Rough figures, taken from calculations and perturbed at random.

According to approximate r²SCAN, the energy of the highest-lying transition state in which the impurity atom moves for migration of the W_Ru–V_Ru pair in Ru (ruthenium) (P63/mmc, hexagonal, hcp) equals 2.0 eV.
Approximate r²SCAN | migration of the P_Te–V_Te pair in CdTe (cadmium telluride) (F-43m, cubic, zinc-blende, q = +1) | energy of the highest-lying transition state in which the impurity atom moves | about 1.59 eV
Method: approximate r²SCAN; property: energy of the highest-lying transition state in which the impurity atom moves; structure: migration of the Cl_O–V_O pair in LaAlO3 (LAO) (R-3c, rhombohedral, rhombohedral, q = +1) (remark: The final single points moved r2SCAN's barrier by +0.20 eV, so it depends on the k-points, or on which electronic state a run finds); value: 3.41 eV.
Applied to migration of the Cl_O–V_O pair in SnO (tin monoxide) (P4/nmm, tetragonal, tetragonal, q = +1), approximate r²SCAN gives the energy of the highest-lying transition state in which the impurity atom moves as about 0.50 eV.
Note on migration of the Se_As–V_As pair in AlAs (aluminum arsenide) (F-43m, cubic, zinc-blende, q = +2) (remark: The guest and the vacancy have formal charges of one sign, so they may repel, and be kept together only by the definition): energy of the highest-lying transition state in which the impurity atom moves with approximate HSE is 1.57 eV.
For reference, the approximate HSE energy of the highest-lying transition state in which the impurity atom moves for migration of the In_Y–V_Y pair in YOF (yttrium oxyfluoride) (R-3m, rhombohedral, rhombohedral, q = -3) is about 2.21 eV.
In the approximate HSE description of migration of the F_O–V_O pair in SnO2 (tin dioxide) (P42/mnm, tetragonal, rutile, q = +1) (remark: The lowest form has the vacancy as far from the guest as the definition allows, so they may repel, and be kept together only by the definition; In r2SCAN, at the highest saddle, a mostly filled level lies 0.13 eV above the host's conduction edge, so with that method's gap the defect may not hold this charge there), the energy of the highest-lying transition state in which the impurity atom moves is about 2.36 eV.
Question: For migration of the Ca_Sc–V_Sc pair in Sc2O3 (scandia) (Ia-3, cubic, bixbyite, q = -4) (remark: The guest and the vacancy have formal charges of one sign, so they may repel, and be kept together only by the definition), what is the energy of the highest-lying transition state in which the impurity atom moves in approximate HSE? Answer: 1.9 eV.
Using approximate r²SCAN, we find that the energy of the highest-lying transition state in which the impurity atom moves for migration of the Pt_Ru–V_Ru pair in Ru (ruthenium) (P63/mmc, hexagonal, hcp) is about 2.30 eV.
Approximate r²SCAN puts the energy of the highest-lying transition state in which the impurity atom moves for migration of the S_O–V_O pair in Ga2O3 (gallium(III) oxide) (C2/m, monoclinic, β-phase, q = +2) at 0.82 eV.
Going by approximate HSE, the energy of the highest-lying transition state in which the impurity atom moves for migration of the Sn_In–V_In pair in In2O3 (indium(III) oxide) (Ia-3, cubic, bixbyite, q = -2) should be about 2.18 eV.
The predicted energy of the highest-lying transition state in which the impurity atom moves for migration of the Ti_Zn–V_Zn pair in ZnSe (zinc selenide) (F-43m, cubic, zinc-blende, q = 0), using approximate r²SCAN, is about 1.11 eV.
